Compound & Space group & Case & Theory & Remark & Result \\
\hline
intermetallic Ta5W5Mo2 & P4/mmm, no. 123 & (001) facet & ML-RPBE & - & *OH adsorption energy ΔE from RPBE -1.47 eV \\
Ca2Pt(OH)8 & P2_1/c, no. 14 & - & ML-r2SCAN & - & formation energy per atom -1.52 eV per atom \\
amorphous Al2O3 with a crystalline Rh3VN4 metal gate & - & - & ML-r2SCAN & a learned potential made the glass & work per unit area to separate the interface without relaxation 1.42 J/m^2 \\
ReSi on amorphous ZrO2 with 4.5 O/nm² between them & - & - & ML-r2SCAN & a learned potential made the glass; this method failed a lab check & gate electrode EWF 4.23 eV \\
amorphous titanium silicon niobium oxide (Ti0.62Si0.25Nb0.13O2.065) & - & - & ML-r2SCAN with HSE06's shift & a learned potential made the glass; this method failed a lab check & predicted Eg (Tauc) 4.22 eV \\
BiSb7Te12 & C2/m, no. 12 & Cd on the Sb site, in the growth that favours it most & ML-r2SCAN+rVV10 with HSE06 band edges & further charges may be stable & defect formation energy at mid-gap -0.12 eV \\
(TlF2)(NF5) & Pm, no. 6 & - & ML-r2SCAN+rVV10 & - & shear elastic modulus 6.7 GPa \\
Li2CaGeTe4 & I-42m & - & ML-r2SCAN+rVV10 & - & shear elastic modulus 10.4 GPa \\
amorphous Ag49Ge26Mo25 & - & - & ML-r2SCAN with HSE06's shift & a learned potential made the glass; this method failed a lab check & predicted Eg (Tauc) 1.93 eV \\
amorphous As32Se41S13Te14 & - & - & ML-r2SCAN & a learned potential made the glass & ε(0) 13.1 \\
Co2FeGa (100) (Fm-3m) contact to InS (010) (Pnnm) & - & - & ML-r2SCAN+rVV10 with HSE06 band edges & this method failed a lab check & electron Schottky barrier 0.85 eV \\
intermetallic NbZr4Al5 & C2/m, no. 12 & - & ML-r2SCAN & - & room-temperature resistivity 41.4 μΩ-cm \\